Surrogate-model predictions for real and hypothetical materials

ML-r²SCAN run on Ce3N4 [R-3m] finished: ε∞ = 11.5
ML-r²SCAN run on Ca7Zr(AlO3)6 [R-3] finished: electron band mass = 0.52 mₑ
ML-r²SCAN run on Cd2HgF6 [P42/mnm] (remark: without LO-TO splitting) finished: top zone-centre optical mode = 461 cm-1
ML-r²SCAN run on thorium titanium oxide ThTiO4 [I4_1/a] finished: ion-clamped dielectric constant (r²SCAN) = 4.76
ML-r²SCAN run on erbium ruthenium silicide Er2RuSi3 [Fddd] (remark: 4f levels left out) finished: predicted bandgap = 0.00 eV
ML-r²SCAN run on Pt host with Re solute at T = 700 K finished: grain boundary segregation free energy = 0.00 eV
ML-r2SCAN+rVV10 with HSE06 band edges run on InGaN2(100) [wurtzite (11-20)]/GdTaO4(001) (remark: 4f levels left out) finished: VBO (InGaN2 − GdTaO4) = 1.77 eV
ML-r2SCAN+rVV10 run on C8H22MnSn2 [P-1] finished: electron band mass = 2.04 mₑ
ML-r²SCAN run on Rh4CuAl3 intermetallic [C2] finished: ΔHf = -0.85 eV/atom
ML-r2SCAN with HSE06 band edges run on scandium sesquiselenide [C2/m], Zn on the Sc site (Zn_Sc), at the defect's most favorable μ limit (remark: further charges may be stable) finished: defect formation energy with EF halfway between the VBM and CBM = 0.79 eV
ML-r2SCAN+rVV10 run on amorphous As75In15Zn10 oxide (remark: a learned potential made the glass) finished: modulus of elasticity in tension = 54 GPa
ML-r²SCAN run on LaZn4/ZnS(001) interface finished: interfacial energy per unit area (γ_int) = -0.46 J/m^2
ML-r2SCAN+rVV10 with HSE06 band edges run on MgSe [Fmmm], Se vacancy (remark: further charges may be stable) finished: (0/1−) thermodynamic transition level above the valence band edge = 3.29 eV
ML-r²SCAN run on Ti4Cd2N [Fd-3m], neutral Cd vacancy, Cd-rich finished: ΔEf = 1.25 eV
ML-HSE06 + SOC run on InxGa1−xP (x = 0.3125)/Al0.125Ga0.875As0.8125P0.1875, coherently strained to (110)-oriented InP (remark: this method failed a lab check) finished: CBO (Al0.125Ga0.875As0.8125P0.1875 − In0.3125Ga0.6875P) = -0.10 eV
ML-r²SCAN run on Zr6GaC4 [P63/mmc] finished: predicted bandgap = 0.00 eV
ML-r²SCAN run on CaMnRhNi2 intermetallic [I-4m2] finished: modulus of rigidity (G) = 45.6 GPa
ML-r2SCAN+rVV10 with HSE06 band edges run on monolayer MoSi2N4 in contact with Cr(110) (remark: this method failed a lab check) finished: n-type SBH = 0.02 eV
ML-r²SCAN run on Ni2(AsO4)(OH) [Pnma] (remark: without LO-TO splitting) finished: top zone-centre optical mode = 3524 cm-1
ML-r²SCAN run on Pb2CuBSe4 [I-4], (100) surface finished: ionization energy = 4.89 eV
ML-r²SCAN run on magnesium cadmium zinc sulfide MgCdZn2S4 [I-42m] finished: modulus of rigidity (G) = 25.4 GPa
ML-r2SCAN with HSE06 band edges run on V/GaN(0001) interface (remark: this method failed a lab check) finished: n-type SBH = 0.45 eV
ML-r²SCAN run on Nb7Ir intermetallic [R-3m] finished: K0 = 203 GPa
ML-HSE run on silver gallium tungsten oxide AgGaW2O8 [C2/c] finished: predicted bandgap = 3.43 eV